ML-r²SCAN predicts that a neutral beryllium-site vacancy (V_{Be}) in Cu₂BeHfS₄ (copper beryllium hafnium sulfide) [I4̄2m] (Be-rich regime) has a formation energy of 2.37 eV.

ML-HSE06+SOC gives the Al₀.₉₃₇₅Ga₀.₀₆₂₅As₀.₃₁₂₅P₀.₆₈₇₅/Al₀.₈₇₅Ga₀.₁₂₅As interface on a (001) AlP substrate (remark: this method failed a lab check) an electron barrier from the first layer into the second of 0.12 eV.

ML-r2SCAN+rVV10 with HSE06 band edges predicts that Co on Dy's site in KDyS2 [R-3m] (remark: further charges may be stable; 4f levels left out) has a transition level above valence band (0/-1) of 1.18 eV.

ML-r²SCAN gives the (0001) facet of InO₃Sb [P6₃/mmc] a surface energy of 0.18 J/m².

ML-r2SCAN with HSE06 band edges predicts that oxygen-site carbon (C_{O}) in MgTi₂O₅ (magnesium dititanate) [Cc] (under the most favorable growth conditions for the defect) (remark: further charges may be stable) has a formation energy with Fermi level in mid gap of 2.15 eV.

ML-r²SCAN predicts that AuBeH₇K₂Os [Cmc2₁] has an electronic permittivity by r2SCAN of 4.43.

ML-r2SCAN+rVV10 gives the (001) facet of ordered Mg₀.₅Cd₀.₅Cl₂ [C2/m] a surface energy of 0.10 J/m².

ML-r²SCAN predicts that the Si (001)/W₅Si₃ interface, with segregated Sr has an interface energy of 1.25 J/m².

ML-r²SCAN gives the Si (001)/Fe₂B interface an interface energy of 2.46 J/m².

ML-r²SCAN predicts that AuBN₂Pd₂Ti₃ [P3m1] has a shear modulus of 86 GPa.

ML-r²SCAN predicts that the (001) facet of MoO₅Te [Cc] (from the bulk band edges) has an ionization potential of 7.81 eV.

ML-r²SCAN predicts that ordered Mo₀.₅W₀.₅Pd₂ [Cmcm] has a bulk modulus of 238 GPa.